{"formula": "Y₂SiSe", "sg": "I4₁/amd", "xc": "ML-r2SCAN+rVV10", "modulus of rigidity [GPa]": 51}
{"formula": "a-Sn₀.₅₉Mg₀.₂₇Si₀.₁₄O₁.₇₃", "xc": "ML-r²SCAN", "remark": "a learned potential made the glass", "static relative permittivity": 12.2}
{"formula": "barium hydroxide chloride (Ba(OH)Cl)", "sg": "R3̄m", "xc": "ML-HSE", "estimated band gap [eV]": 6.18}
{"formula": "Cs₁₄Li₈Ni₉O₃₂", "sg": "P3̄m1", "xc": "ML-r2SCAN+U", "remark": "without LO-TO splitting", "highest optical phonon frequency at Γ [cm-1]": 904}
{"formula": "amorphous zirconium aluminum oxynitride (Al/(Zr+Al) = 0.24, N/(N+O) = 0.32)", "xc": "ML-r2SCAN with HSE06's shift", "remark": "a learned potential made the glass; this method failed a lab check", "estimated Tauc gap [eV]": 3.48}
{"formula": "Mg₃TeO₄", "sg": "Cmmm", "xc": "ML-r²SCAN", "static dielectric constant ε_0": 15.1}
{"formula": "a-Sn₀.₆₂Al₀.₃₄Ge₀.₀₄O₁.₈₃", "xc": "ML-r2SCAN+rVV10", "remark": "a learned potential made the glass", "modulus of elasticity [GPa]": 142}
{"formula": "TlGeIF₂", "sg": "P2₁/m", "xc": "ML-r2SCAN+rVV10", "estimated band gap [eV]": 2.82}
{"formula": "crystalline Hf3Nb on amorphous SiO2", "xc": "ML-r²SCAN", "remark": "a learned potential made the glass; this method failed a lab check", "Φ_m,eff [eV]": 3.69}
{"formula": "Fe₂Si₁₂Ni₆Ir", "sg": "P1", "xc": "ML-r²SCAN", "formation energy [eV/atom]": -0.36}
{"formula": "barium metasilicate (BaSiO₃)", "sg": "P1̄", "case": "(110) facet", "xc": "ML-r²SCAN", "ionization energy [eV]": 4.96}
{"formula": "Fe₂MnGe", "sg": "F4̄3m", "case": "neutral vacancy on the Fe sublattice (VFe), Fe-rich chemical potentials", "xc": "ML-r²SCAN", "formation energy E_f [eV]": 0.06}
{"formula": "AlₓGa₁₋ₓAs (x = 0.375)/Si₁₋ₓGeₓ (x = 0.4375) heterojunction on Si₀.₇₅Ge₀.₂₅(001)", "xc": "ML-HSE06 with spin–orbit coupling", "remark": "this method failed a lab check", "CBM of Si₀.₅₆₂₅Ge₀.₄₃₇₅ relative to Al₀.₃₇₅Ga₀.₆₂₅As [eV]": -0.28}
{"formula": "Lu4(Te4O10)(UO4)4", "sg": "P-1", "xc": "ML-r²SCAN", "hole effective mass m_p* [m₀]": 4.1}
{"formula": "amorphous Hf65Y19Zr16 oxynitride with 17% N", "xc": "ML-r2SCAN+rVV10", "remark": "a learned potential made the glass", "energy of formation from the elements [eV/atom]": -3.38}
{"formula": "P63/mmc CuS(0001) on Pnma Sr2Ge(001)", "xc": "ML-r2SCAN+rVV10 with HSE06 band edges", "remark": "this method failed a lab check", "barrier height Φ_Bn [eV]": 0.60}
{"formula": "Zr₄CuGe", "sg": "P4/mcc", "case": "paired Cu-on-Zr and Zr-on-Cu antisites, charge: 0", "xc": "ML-r²SCAN", "formation energy of a close antisite pair [eV]": 1.84}
{"formula": "strontium (Sr)", "sg": "P6₃/mmc", "case": "(101̄0) facet", "xc": "ML-r²SCAN", "work function Φ [eV]": 2.62}
{"formula": "amorphous Fe82Si12Zr6", "xc": "ML-r²SCAN", "remark": "a learned potential made the glass", "energy of formation from the elements [eV/atom]": -0.02}
{"formula": "AgTaS₂", "sg": "P6₃/mmc", "xc": "ML-r²SCAN", "modulus of rigidity [GPa]": 36.5}
{"formula": "Cu₃NbSe₄ (110) with a MgGeAs₂ (001) overlayer, fit 2", "xc": "ML-r2SCAN+rVV10 with HSE06 band edges", "VBM of MgGeAs₂ relative to Cu₃NbSe₄ [eV]": 0.57}
{"formula": "AlAs (110) with a CaTe (100) overlayer", "xc": "ML-r2SCAN+rVV10 with HSE06 band edges", "VBM of CaTe relative to AlAs [eV]": 0.24}
{"formula": "(011) Th₂NiSi₃ surface", "sg": "Fmmm", "xc": "ML-r²SCAN", "work function Φ [eV]": 3.32}
{"formula": "Cs₂MgI₃Cl", "sg": "P4̄c2", "xc": "ML-r2SCAN+rVV10", "m_e* [m₀]": 0.37}
{"formula": "Ni₃PdSi₄", "sg": "P2₁/m", "case": "neutral vacancy on the Si sublattice (VSi), Si-rich chemical potentials", "xc": "ML-r²SCAN", "formation energy E_f [eV]": 1.21}
{"formula": "HfV2O7", "sg": "Pmmn", "xc": "ML-HSE", "electronic dielectric constant": 3.61}
{"formula": "(010) double perovskite strontium magnesium molybdenum oxide surface", "sg": "P2₁/c", "case": "from the bulk band edges", "xc": "ML-HSE", "ionization energy [eV]": 7.50}
{"formula": "ordered W₀.₇₅Mo₀.₂₅C", "sg": "P6̄m2", "xc": "ML-r²SCAN", "modulus of rigidity [GPa]": 249}
{"formula": "palladium (Pd)", "sg": "P6₃/mmc", "case": "Se at infinite dilution", "xc": "ML-r²SCAN", "ΔH_sol (elemental solute reference) [eV]": -0.15}
{"formula": "SrO (110) (rock salt structure)–Cu (001) interface", "xc": "ML-r2SCAN+rVV10 with HSE06 band edges", "barrier height Φ_Bn [eV]": 1.71}
{"formula": "HfSeO4", "sg": "Pnma", "case": "(110) surface, from the bulk band edges", "xc": "ML-HSE", "ionization energy [eV]": 8.31}
{"formula": "YB2C4", "sg": "P3121", "case": "(01-12) surface", "xc": "ML-RPBE", "ΔE_O (RPBE) [eV]": -1.26}